Neural-network predictions for real and hypothetical materials

When Li$_3$AsO$_4$·8H$_2$O in P1 is calculated with ML-r²SCAN+U and HSE06, the ν of the strongest IR band is 3554 cm⁻¹.
We ran ML-r2SCAN on Y$_7$Ge$_2$Bi$_3$B$_6$O$_{28}$ in P-3 and found that its ν of the strongest IR band is 1065 cm⁻¹.
When Mg$_4$Bi$_2$O (magnesium bismuth oxide) in I4/mmm is calculated with ML-r²SCAN+rVV10 and r²SCAN, the ν of the strongest IR band is 277 cm⁻¹.
When AgSmSe$_2$ (silver samarium selenide) in C2/m is calculated with ML-r²SCAN+rVV10 and r²SCAN, the ν of the strongest IR band is 134 cm⁻¹.
When YScSe$_3$ (yttrium scandium selenide) in F-43m is calculated with ML-r2SCAN, the ν of the strongest IR band is 191 cm⁻¹.
When Nb$_2$Sc$_6$SiO$_{16}$ in I-4m2 is calculated with ML-PBEsol, the ν of the strongest IR band is 552 cm⁻¹.
When Co$_3$TiRb$_2$Ge$_3$O$_{12}$ in P2$_1$ is calculated with ML-r2SCAN, the ν of the strongest IR band is 708 cm⁻¹.
We ran ML-r²SCAN+rVV10 and r²SCAN on LaH$_3$ (lanthanum hydride) in P6$_3$/m and found that its ν of the strongest IR band is 595 cm⁻¹.
When Ba4PtO6 in Immm is calculated with ML-r2SCAN, the ν of the strongest IR band is 453 cm⁻¹.
When BaMn3S4 in Cmmm is calculated with ML-PBEsol+U, the ν of the strongest IR band is 173 cm⁻¹.
When ZnLu2Te3Se in P3m1 is calculated with ML-r²SCAN+rVV10 and r²SCAN, the ν of the strongest IR band is 132 cm⁻¹.
When EuHBr in P4/nmm is calculated with ML-r²SCAN and HSE06, the ν of the strongest IR band is 812 cm⁻¹.
We ran ML-r2SCAN on Sr$_2$V$_2$Zn$_2$O$_9$ (strontium vanadium zinc oxide) in P1 and found that its ν of the strongest IR band is 810 cm⁻¹.
When CrNbO4 in I41md is calculated with ML-r²SCAN+U and HSE06, the ν of the strongest IR band is 318 cm⁻¹.
We ran ML-r2SCAN on Al$_2$Ga$_2$GeS$_8$ in C2/m and found that its ν of the strongest IR band is 298 cm⁻¹.
We ran ML-r2SCAN on BaMgZn$_2$O$_4$ (barium magnesium zinc oxide) in Pna2$_1$ and found that its ν of the strongest IR band is 429 cm⁻¹.